Estimates from a network trained on simulations (not simulated directly):

compound; symmetry; system; functional; diffusion barrier [eV]
LaOsGe2; P21/m; Ge migration by the vacancy mechanism, path: the easiest; ML-r²SCAN on a learned potential's paths; 1.42
La₃Sc₇Ir₄; No. 12; Ir vacancy diffusion, path: the easiest; ML-r²SCAN on a learned potential's paths; 1.82
LaBiGeO₆; No. 149; Bi vacancy diffusion, ion charge: 3, path: the easiest; ML-HSE06 on a learned potential's paths; 2.12
Ti₂GeCr₃; No. 20; Crᵢ migration, path: the easiest; ML-r²SCAN on a learned potential's paths; 0.35
TiGeWO₆; No. 9; O vacancy diffusion, ion charge: -2, path: the easiest; ML-r²SCAN on a learned potential's paths; 1.06
Ca₄Nb₂O₉; No. 2; Ca vacancy diffusion, ion charge: 2, path: the easiest; ML-r²SCAN on a learned potential's paths; 1.02
SrMgCuSi2Rh; Cmme; Cu migration by the vacancy mechanism, path: the easiest; ML-r²SCAN on a learned potential's paths; 1.43
Rb₂LiRuPbCl₆F₆; No. 113; Liᵢ migration, ion charge: 2, path: the easiest; ML-HSE06 on a learned potential's paths; 0.33
ordered BiAs₀.₈₇₅Sb₀.₁₂₅; No. 216; Biᵢ migration, ion charge: 3, path: the easiest; ML-r²SCAN+rVV10 on a learned potential's paths; 0.39
Al₈CuAu₃; No. 70; Al vacancy diffusion, path: the easiest; ML-r²SCAN on a learned potential's paths; 0.78
SrWS₄; No. 88; Sr vacancy diffusion, ion charge: 2, path: the easiest; ML-HSE06 on a learned potential's paths; 1.25
Ni₂O(BO₃); No. 62; B vacancy diffusion, ion charge: 2, path: the easiest; ML-r²SCAN+U on a learned potential's paths; 1.86
Mg₂ZrO₄; No. 91; Zr vacancy diffusion, ion charge: 3, path: the easiest; ML-r²SCAN on a learned potential's paths; 2.33
CaAuMg; No. 62; Mgᵢ migration, path: the easiest; ML-r²SCAN on a learned potential's paths; 0.32
La5Pb3O; I4/mcm; O migration by the vacancy mechanism, path: the easiest; ML-r²SCAN on a learned potential's paths; 2.29
CdBe₇Se₈; No. 216; Seᵢ migration, path: the easiest; ML-HSE06 on a learned potential's paths; 0.30
Sr₂HgS₃; No. 62; Hg vacancy diffusion, ion charge: 2, path: the easiest; ML-r²SCAN on a learned potential's paths; 1.31
Ti3V2Ge3; P63/mcm; Ti migration by the interstitial mechanism, path: the easiest; ML-r²SCAN on a learned potential's paths; 0.61
AlCo₇SnPd; No. 146; Alᵢ migration, path: the easiest; ML-r²SCAN on a learned potential's paths; 0.67
La₂ScTi₂MoC₆; No. 1; C vacancy diffusion, path: the easiest; ML-r²SCAN on a learned potential's paths; 1.91
TiNbTe₄; No. 13; Teᵢ migration, path: the easiest; ML-r²SCAN on a learned potential's paths; 0.19
YCaNi₂; No. 38; Niᵢ migration, path: the easiest; ML-r²SCAN on a learned potential's paths; 0.39
Ba₂SrSi₆; No. 191; Siᵢ migration, path: the easiest; ML-r²SCAN on a learned potential's paths; 0.46
Ca₅Sb₃F; No. 140; Caᵢ migration, ion charge: 2, path: the easiest; ML-HSE06 on a learned potential's paths; 0.27